1. rhombohedral Na<sub>3</sub>CuSe<sub>2</sub>(11-20) surface [R-3c], from the bulk band edges: ML-r²SCAN ionization energy 3.50 eV
2. orthorhombic MgSc<sub>3</sub>Be<sub>2</sub>Al<sub>3</sub>O<sub>12</sub>(121) surface [Imma]: ML-r²SCAN surface energy 1.64 J/m²